Estimated by a model fitted to DFT

ML-estimated HSE06 hybrid DFT predicts that a substitutional germanium atom paired with interstitial vanadium in C [Fd-3m, no. 227] has an Eb for Fermi level at the conduction band minimum (positive means attraction) of 1.24 eV.

ML-HSE06 predicts that one F atom in an interstitial position directly beside interstitial K in diamond cubic Si [Fd-3m] (remark: shallow levels aren't counted) has a thermodynamic charge transition level (+2/0) from the valence band of 0.34 eV.

ML-estimated HSE06 gives the first-neighbour pair formed by Si substituting for O and the Li-on-Zr substitution in monoclinic ZrO2 a binding energy (positive if they attract) (Fermi level at the conduction band's bottom) of -0.85 eV.

ML-predicted HSE06 gives a complex of C on the Si site and interstitial Co in 4H-SiC a binding energy of the complex formed via C_Si(0) + Co_i(+1) → C_Si–Co_i(+1) of 0.91 eV.

ML-estimated HSE06 predicts that Mg on the Ga site beside Ca at a Ga site in zinc-blende GaAs [F-43m] (remark: shallow levels aren't counted) has a 0/-1 level relative to the VBM of 0.07 eV.

estimated HSE06 predicts that the nearest-neighbour configuration of the Ba_Hf substitutional defect and Se substituting for O in monoclinic HfO2 has an energy lowering upon pairing, Ba_Hf(0) + Se_O(+2) → Ba_Hf–Se_O(+2) of 3.12 eV.

ML-estimated HSE06 gives N on F's site next to Se on F's site in fluorite CaF2 (remark: shallow levels aren't counted) a transition level below conduction band (+4/+3) of 8.42 eV.

ML-HSE06 gives interstitial Ga atoms in the +1 charge state in garnet Y3Al5O12 a migration barrier of 0.61 eV.